Surrogate-model predictions

[ML-estimated r2SCAN+rVV10] hexagonal NbN(10-12)/tetragonal BaTiO3(110) (remark: this method failed a lab check: work of separation): W_sep = 2.98 J/m2
[ML-estimated r2SCAN+rVV10] Fd-3m LaRu2(111) on Fddd TiSi2(001): W_sep = 2.89 J/m2
[ML-estimated r2SCAN+rVV10] tetragonal VNi3(001)/monoclinic ZnV2O6(10-1) (remark: this method failed a lab check: work of separation): W_sep = 2.75 J/m2
[ML-estimated r2SCAN+rVV10] cubic GaAs(100)/orthorhombic KNbO3(100): W_sep = 0.73 J/m2
[ML-estimated r2SCAN+rVV10] α-V2C(110)/rocksaline MgMoN2(0001) (remark: this method failed a lab check: work of separation): W_sep = 2.54 J/m2
[ML-estimated r2SCAN+rVV10] cubic Nb3Pt(110)/delafossite PtCoO2(0001): W_sep = 6.62 J/m2
[ML-estimated r2SCAN+rVV10] P63/mmc Lu(10-10) on Fm-3m BaSe(100) (remark: this method failed a lab check: work of separation): W_sep = 0.9 J/m2
[ML-estimated r2SCAN+rVV10] fluorite CaF2(110)/orthorhombic GdAlO3(001): W_sep = 1.55 J/m2
[ML-estimated r2SCAN+rVV10] P63/mmc Ta2GaC(0001) on F-43m GaP(110) (remark: this method failed a lab check: work of separation): W_sep = 3.3 J/m2
[ML-estimated r2SCAN+rVV10] P-3m1 Pr2O2Se(01-11) on R-3m RbTmS2(10-11): W_sep = 0.8 J/m2
[ML-estimated r2SCAN+rVV10] orthorhombic PtGe2(110)/rhombohedral RbDyO2(0001) (remark: this method failed a lab check: work of separation): W_sep = 0.41 J/m2
[ML-estimated r2SCAN+rVV10] Tl(0001) deposited on orthorhombic perovskite-structured LaGaO3(100) (remark: this method failed a lab check: a work of adhesion's change between two substrates): W_sep = 0.62 J/m2
[ML-estimated r2SCAN+rVV10] W(110) deposited on B-type pentoxide-structured Ta2O5(110) (remark: this method failed a lab check: a work of adhesion's change between two substrates): W_sep = 1.65 J/m2
[ML-estimated r2SCAN+rVV10] cubic Ca(100)/tetragonal BaTiO3(110) (remark: this method failed a lab check: work of separation): W_sep = 1.73 J/m2
[ML-estimated r2SCAN+rVV10] Ag(111) on Si3N4(10−10) (α-silicon nitride structure) (remark: this method failed its lab check): W_sep = 1.33 J/m2
[ML-estimated r2SCAN+rVV10] C40 NbGe2(0001)/cubic BaMoO3(111): W_sep = 2.91 J/m2